# Output of a DFT surrogate for real and hypothetical materials

We ran ML-r²SCAN on the (010) surface plane of Zn3Pt7 (C2/m) and found that its surface energy σ is 1.81 J/m2.

When Bi2RbO6 (P42/mnm) is calculated with ML-HSE06, the predicted E_gap is 0.00 eV.

When P4mm BaTiO3(100) on P63/mmc Co(0001) is calculated with ML-r2SCAN+rVV10 (remark: this method failed a lab check), the work of interfacial separation is 1.88 J/m2.

We ran ML-HSE06 on Cr2YO4 (C2/c) and found that its electronic part of the relative permittivity (ε_el) is 4.75.

When TcReGe2Br2O8 (P-3m1) is calculated with ML-r²SCAN, the predicted E_gap is 0.22 eV.

When the Nb6C5/InAs(110) interface is calculated with ML-r²SCAN, the interfacial energy γ is 1.21 J/m2.

When non-crystalline C–H (69 at.% C and 31 at.% H, ρ = 2.110 g/cm³) is calculated with ML-r2SCAN+rVV10 (remark: a learned potential made the glass), the ΔE_form is 0.27 eV/atom.

We ran ML-r2SCAN+rVV10 on the (001) surface of LiBa2N (P42/nmc) and found that its work function Φ is 2.58 eV.

When Ca5MgMnGeP6 (P21) is calculated with ML-r²SCAN, the conduction-band effective mass is 0.79 m_0.

We ran ML-HSE06 on Zr3InN5 (P-1) and found that its predicted E_gap is 2.06 eV.

When Pm-3m NdCd(100) on Fd-3m MgIn2S4(100) is calculated with ML-r2SCAN+rVV10 with HSE06 band edges (remark: this method failed a lab check; 4f levels left out), the Φ_Bn is 0.10 eV.

We ran ML-r2SCAN+U+rVV10 on Co2TlCs3Br4Cl4 (P21/m) and found that its m_h* is 6.1 m_0.

We ran ML-r2SCAN+rVV10 on AlTlCl6 (P-1) (remark: without LO-TO splitting) and found that its highest phonon wavenumber at q = 0 (without LO–TO splitting) is 432 1/cm.

When the (101) surface plane of CuCo2Ge2 (Pnma) is calculated with ML-r²SCAN, the work function Φ is 4.71 eV.

We ran ML-r²SCAN on a-Fe19Ni6Ti15Zr60 (remark: a learned potential made the glass) and found that its ΔE_form is 0.05 eV/atom.

We ran ML-r²SCAN on the (010) surface plane of AlTi5 (Cmmm) and found that its surface energy σ is 1.90 J/m2.

When In2Hf5B8 (P-6m2) is calculated with ML-GGA-PBEsol, the bulk modulus B is 173 GPa.

We ran ML-r2SCAN+D3 on non-crystalline As8Ge27S38Te27 (remark: a learned potential made the glass) and found that its predicted E_g excluding tail states is 1.40 eV.

When a dilute La solute in Bi (R-3m) is calculated with ML-r2SCAN+rVV10, the solution enthalpy referenced to the pure solute element is -1.31 eV.

We ran ML-r2SCAN+rVV10 on non-crystalline Ge0.41Al0.3Hf0.29O1.85 (remark: a learned potential made the glass) and found that its density ρ is 5.58 g cm⁻³.

We ran ML-r²SCAN on Ca4SiN4 (P21/c) and found that its κ_L (avg., isotopically pure, 300 K, r2SCAN-BTE) is 3.7 W/(m K).

We ran ML-HSE06 on a F dopant on a Se site (F_Se) in SnCdAg2Se3S (Cm) (remark: further charges may be stable) and found that its (0/+) donor level above the valence band is 0.84 eV.

We ran ML-r2SCAN+rVV10 with HSE06 band edges on P-3m1 CaCd2Sb2(01-11) on P21/c As2S3(010) and found that its valence band offset ΔE_v (positive if lower in the substrate) is 2.22 eV.

When the (010) surface of RuWO6 (P21) is calculated with ML-r²SCAN, the H adsorption energy (r2SCAN) is -1.69 eV.

When the junction between KNbO3 and Pb0.5Ba0.5TiO3 grown on SrZr0.5Ti0.5O3(001) is calculated with an ML model of a dielectric-dependent hybrid + spin-orbit coupling (remark: this method failed a lab check), the valence band offset ΔE_v (positive if lower in the second layer) is -0.60 eV.

We ran ML-r²SCAN on Tb4Ba3O9 (R32) (remark: 4f levels left out) and found that its predicted E_gap is 3.84 eV.

When the HfC/AlN(0001) interface is calculated with ML-r2SCAN with HSE06 band edges (remark: this method failed a lab check), the Φ_Bn is 3.22 eV.

When amorphous Al52Si48 oxynitride with 29% N is calculated with ML-r²SCAN (remark: a learned potential made the glass), the energy of formation per atom is -2.40 eV/atom.

We ran ML-r²SCAN on PdAsO4 (C2/c) and found that its predicted E_gap is 0.58 eV.

When RbNdS2(10-14) on a Si3Ge(112) [diamond structure (110)] substrate is calculated with ML-r2SCAN+rVV10 (remark: this method failed a lab check), the work of interfacial separation is 0.79 J/m2.

When SbTa2F12 (P-1) is calculated with ML-r2SCAN+rVV10, the m_h* is 13.3 m_0.

We ran an ML model of a dielectric-dependent hybrid + spin-orbit coupling on the junction between Na0.5K0.5TaO3 and LaIn0.5Ga0.5O3 grown on SrTiO3(001) (remark: this method failed a lab check) and found that its conduction band offset ΔE_c (positive if lower in the first layer) is 1.71 eV.